Estimates for ideal, clean interfaces

Fm-3m TaN(100) on P-3m1 SrMg2N2(10-11) by ML-estimated r2SCAN+rVV10 (remark: this method failed a lab check: work of separation) → work of separation 1.4 J/m2
hexagonal SrPd5 (10-10)/β′-TaRu (110) interface by ML-estimated r2SCAN+rVV10 → work of separation 4.6 J/m2
bcc Na (100)/rhombohedral Ca2PI (10-14) interface by ML-estimated r2SCAN+rVV10 (remark: this method failed a lab check: work of separation) → work of separation 0.3 J/m2
Ru(0001) on Zr-ended SrZrO3(101) (orthorhombic perovskite structure) by ML-estimated r2SCAN+rVV10 (remark: this method failed a lab check: a work of adhesion's change between two substrates) → work of separation 1.6 J/m2
tetragonal Ti4O5 (001)/β′-TaRu (101) interface by ML-estimated r2SCAN+rVV10 → work of separation 3.1 J/m2
rhombohedral Ni3Se2 (10-11)/orthorhombic BaZnF4 (010) interface by ML-estimated r2SCAN+rVV10 (remark: this method failed a lab check: work of separation) → work of separation 0.4 J/m2
P4/mmm NbIr(100) on Fm-3m VH2(110) by ML-estimated r2SCAN+rVV10 → work of separation 3.7 J/m2
P-31c Ti6O(10-10) on Cmcm SnSe(111) by ML-estimated r2SCAN+rVV10 (remark: this method failed a lab check: work of separation) → work of separation 3.3 J/m2
tetragonal Sn (101)/orthorhombic CsCuO (110) interface by ML-estimated r2SCAN+rVV10 (remark: this method failed a lab check: work of separation) → work of separation 0.3 J/m2
cubic NdSe (100)/bcc Na (111) interface by ML-estimated r2SCAN+rVV10 → work of separation 0.5 J/m2
Cu3Au-type PaIr3 (110)/L12 ThRh3 (100) interface by ML-estimated r2SCAN+rVV10 → work of separation 5.1 J/m2
α-Al (111)/triclinic Ca2V2O7 (101) interface by ML-estimated r2SCAN+rVV10 (remark: this method failed a lab check: work of separation) → work of separation 0.6 J/m2